Properties predicted by machine learning for materials that may not exist

[ML-r²SCAN] Sr5BaTi4 (P4/mmm): permittivity at 633 nm (ε2) = 12.1
[ML-r²SCAN] Co5 Fe2 Ir1 (I4/mmm, No. 139): permittivity at 633 nm (ε2) = 22.0
[ML-r²SCAN] Au3 Ca1 La2 (P4/mmm, No. 123): permittivity at 633 nm (ε2) = 10.9
[ML-r²SCAN] BaCa3Al4 (P4/mmm): permittivity at 633 nm (ε2) = 18.4
[ML-r²SCAN] BaPd4ScP2 (P4/mmm): permittivity at 633 nm (ε2) = 14.6
[ML-r2SCAN+rVV10] BaScSb (P4/nmm): permittivity at 633 nm (ε2) = 5.5
[ML-r²SCAN] Co1 Zn7 (P-3, No. 147): permittivity at 633 nm (ε2) = 34.8
[ML-r²SCAN] ordered Al0.75In0.25Cu2Se4O (I-42m, No. 121): permittivity at 633 nm (ε2) = 4.1
[ML-r²SCAN] Ag1 Ni1 Sb1 (Aem2, No. 39): permittivity at 633 nm (ε2) = 15.6
[ML-r2SCAN+rVV10] La1 Ni4 Sb16 Sr7 (P-4m2, No. 115): permittivity at 633 nm (ε2) = 8.2
[ML-r²SCAN] Fe1 Ga4 Sn5 (P4/mmm, No. 123): permittivity at 633 nm (ε2) = 27.3
[ML-r²SCAN] Ca2 P5 Ru6 (I4/mmm, No. 139): permittivity at 633 nm (ε2) = 13.6
[ML-r²SCAN] Ge3 Si1 W5 (P63/mcm, No. 193): permittivity at 633 nm (ε2) = 21.1
[ML-r²SCAN] Ag1 Au4 Zn1 (C2/m, No. 12): permittivity at 633 nm (ε2) = 4.6
[ML-r²SCAN] Co5CuGa4 (Cmm2): permittivity at 633 nm (ε2) = 18.5
[ML-r²SCAN] Cu1 N2 Sc1 (R-3c, No. 167): permittivity at 633 nm (ε2) = 9.1
[ML-r2SCAN+rVV10] Bi1 Sc1 Te6 (Amm2, No. 38): permittivity at 633 nm (ε2) = 17.5
[ML-r²SCAN] O1 Si1 Yb3 (Pnma, No. 62): permittivity at 633 nm (ε2) = 10.7
[ML-r²SCAN] Al1 Au1 Pd1 Rh1 (Cmcm, No. 63): permittivity at 633 nm (ε2) = 20.9
[ML-r²SCAN] Al1 Ru1 Ta6 (Pm-3, No. 200): permittivity at 633 nm (ε2) = 35.5
[ML-r²SCAN] Ag1 La2 Y1 (Pnma, No. 62): permittivity at 633 nm (ε2) = 20.0
[ML-r²SCAN] ScRhIrGa (F-43m): permittivity at 633 nm (ε2) = 18.8
[ML-r²SCAN] Mo1 Rh2 Zn1 (P4/mmm, No. 123): permittivity at 633 nm (ε2) = 34.4
[ML-r²SCAN] In1 Sn1 Y2 (P4/mmm, No. 123): permittivity at 633 nm (ε2) = 17.9
[ML-r²SCAN] Pd2Bi (I4/mmm): permittivity at 633 nm (ε2) = 15.6
[ML-r²SCAN] As2 Eu1 Fe2 (I4/mmm, No. 139): permittivity at 633 nm (ε2) = 17.1
[ML-r²SCAN] Al1 In12 Y4 (Im-3m, No. 229): permittivity at 633 nm (ε2) = 26.2
[ML-r²SCAN] In2TiIr3Ge4 (P-4m2): permittivity at 633 nm (ε2) = 18.6
[ML-r²SCAN] Pd7 Si4 Zr3 (C2/m, No. 12): permittivity at 633 nm (ε2) = 21.5
[ML-r²SCAN] V4InNi9PAu9 (R3m): permittivity at 633 nm (ε2) = 26.7
[ML-r²SCAN] In4 P2 Y1 (P42/mnm, No. 136): permittivity at 633 nm (ε2) = 23.3
[ML-r²SCAN] C4 Nb3 O1 Zr8 (Pmm2, No. 25): permittivity at 633 nm (ε2) = 17.8